# Output of a DFT surrogate for possibly hypothetical materials

crystal & symmetry & functional & remark & result \\
\hline
MgTaW$_2$ & Immm & ML-r2SCAN meta-GGA & - & bulk modulus 176 GPa \\
amorphous Se$_{58}$Ge$_{14}$Ga$_{11}$Te$_9$As$_8$ & - & ML-r²SCAN+D3 & a learned potential made the glass & formation energy -0.22 eV/atom \\
fluorite-type SrF$_2$(111)–Ir(001) interface & - & ML-r²SCAN+rVV10 with HSE06 band edges & - & electron barrier 4.28 eV \\
P63/mmc La(0001) on C2/m In2Ge2O7(110) & - & ML-r²SCAN+rVV10 & this method failed a lab check & work of separation 3.24 J/m² \\